Machine-learning estimates, not calculations

Hf3Te2(001) on top of Sm(0001) was studied in estimated r²SCAN+rVV10, where its work of separation equals 1.42 J/m².
Within estimated r²SCAN+rVV10, LaH2(110) on top of ScNi2(110) is found to have a work of separation of 2.29 J/m².